Calculated results with some random noise added

monoclinic HfO2, complex of Sr substituting for Hf and W in place of one Hf atom by approximate HSE06 => pair binding energy at total charge 0 1.74 eV
Hf0.5Zr0.5O2 in hafnia's polar orthorhombic form, with Hf and Zr in alternate (001) planes, single W atom replacing Hf and a single Zr vacancy on neighbouring sites by approximate HSE06 (remark: v_Zr(0) can rearrange into a lower defect; the host may rearrange around v_Zr(0); v_Zr can rearrange into a lower defect; a level of W_Hf–v_Zr may be missing) => binding energy of the neutral pair 3.9 eV